Estimates for ideal, clean interfaces

C15 LuIr<sub>2</sub>(100)/orthorhombic Sr<sub>3</sub>As<sub>4</sub>(110) / ML-predicted r²SCAN+rVV10 (remark: this method failed a lab check: work of separation) / work of separation 2.36 J/m²
rhombohedral AgInO<sub>2</sub>(01-12)/chalcopyrite MgGeP<sub>2</sub>(110) / ML-predicted r²SCAN+rVV10 / work of separation 1.34 J/m²
cubic LaS(100)/orthorhombic SrN<sub>6</sub>(011) / ML-predicted r²SCAN+rVV10 (remark: this method failed a lab check: work of separation) / work of separation 0.83 J/m²
orthorhombic ScSi(010)/orthorhombic BaTiO<sub>3</sub>(010) / ML-predicted r²SCAN+rVV10 (remark: this method failed a lab check: work of separation) / work of separation 1.49 J/m²
cubic BaZrO<sub>3</sub>(100)/cubic PbSe(100) / ML-predicted r²SCAN+rVV10 / work of separation 1.11 J/m²
hexagonal Ni<sub>3</sub>N(11-21)/tetragonal Y<sub>2</sub>BiO<sub>2</sub>(101) / ML-predicted r²SCAN+rVV10 / work of separation 1.64 J/m²
P21/c Co2Al9(001) on I4/mmm PbF4(001) / ML-predicted r²SCAN+rVV10 (remark: this method failed a lab check: work of separation) / work of separation 7.53 J/m²
D03 LaMg<sub>3</sub>(110)/bcc Na(110) / ML-predicted r²SCAN+rVV10 / work of separation 0.85 J/m²
P-6m2 MoP(0001) on I4/mmm In(101) / ML-predicted r²SCAN+rVV10 / work of separation 3.72 J/m²
cubic GaAs(111)B/rhombohedral KYS<sub>2</sub>(0001) / ML-predicted r²SCAN+rVV10 / work of separation 0.68 J/m²
β-YSF(0001)/cubic BaSnO<sub>3</sub>(100) / ML-predicted r²SCAN+rVV10 / work of separation 1.64 J/m²
cubic Pd<sub>3</sub>Sn(100)/trigonal CaZn<sub>2</sub>As<sub>2</sub>(10-11) / ML-predicted r²SCAN+rVV10 (remark: this method failed a lab check: work of separation) / work of separation 1.93 J/m²
β-YSF(0001)/tetragonal TlInSe<sub>2</sub>(100) / ML-predicted r²SCAN+rVV10 / work of separation 0.41 J/m²
V(110) on CaSnO3(001) (orthorhombic perovskite structure) / ML-predicted r²SCAN+rVV10 (remark: this method failed a lab check: a work of adhesion's change between two substrates) / work of separation 4.47 J/m²
Pm-3m ScAl3(110) on Pnma LaGaO3(001) / ML-predicted r²SCAN+rVV10 (remark: this method failed a lab check: work of separation) / work of separation 2.08 J/m²
C49 ZrSi<sub>2</sub>(010)/orthorhombic Ti<sub>6</sub>Ge<sub>5</sub>(010) / ML-predicted r²SCAN+rVV10 / work of separation 3.24 J/m²
tetragonal Hf<sub>2</sub>Si(001)/tetragonal MgF<sub>2</sub>(100) / ML-predicted r²SCAN+rVV10 (remark: this method failed a lab check: work of separation) / work of separation 0.99 J/m²
tetragonal TiH<sub>2</sub>(101)/cubic SrZrO<sub>3</sub>(100) / ML-predicted r²SCAN+rVV10 (remark: this method failed a lab check: work of separation) / work of separation 1.16 J/m²
hexagonal Hf(10-11)/cubic PbS(111) / ML-predicted r²SCAN+rVV10 (remark: this method failed a lab check: work of separation) / work of separation 2.17 J/m²
P63/mmc C(0001) on F-43m CuI(110) / ML-predicted r²SCAN+rVV10 (remark: this method failed a lab check: work of separation) / work of separation 0.24 J/m²
Ce(111) coating on ZrSi<sub>2</sub>(001) (C49 type) / ML-predicted r²SCAN+rVV10 (remark: this method has passed no lab check, and failed one on pairs that react) / work of separation 2.8 J/m²
tetragonal NbP(103)/monoclinic TaS<sub>3</sub>(10-1) / ML-predicted r²SCAN+rVV10 / work of separation 0.56 J/m²
hexagonal SrPd<sub>5</sub>(10-10)/cubic LiBr(100) / ML-predicted r²SCAN+rVV10 (remark: this method failed a lab check: work of separation) / work of separation 0.57 J/m²
B2 TbMg(100)/cubic TiN(100) / ML-predicted r²SCAN+rVV10 / work of separation 2.1 J/m²
bcc Mo(100)/monoclinic XeF<sub>3</sub>(11-1) / ML-predicted r²SCAN+rVV10 (remark: this method failed a lab check: work of separation) / work of separation 6.25 J/m²
Fm-3m TbN(100) on Pnma BeAl2O4(101) / ML-predicted r²SCAN+rVV10 / work of separation 1.87 J/m²
tetragonal Pd<sub>4</sub>S(110)/cubic C(111) / ML-predicted r²SCAN+rVV10 (remark: this method failed a lab check: work of separation) / work of separation 4.01 J/m²
Pnma NiSi(111) on P63/mmc Zr2InN(0001) / ML-predicted r²SCAN+rVV10 / work of separation 4.46 J/m²
hexagonal BaAg<sub>5</sub>(10-10)/tetragonal TiSb<sub>2</sub>(101) / ML-predicted r²SCAN+rVV10 / work of separation 1.4 J/m²
I41/amd ScPO4(110) on P21 Te2O5(10-1) / ML-predicted r²SCAN+rVV10 / work of separation 0.63 J/m²
orthorhombic SrCaSn(100)/hexagonal PbI<sub>2</sub>(0001) / ML-predicted r²SCAN+rVV10 / work of separation 0.36 J/m²
I4/mmm NbPd3(001) on Fm-3m HoS(100) / ML-predicted r²SCAN+rVV10 / work of separation 2.86 J/m²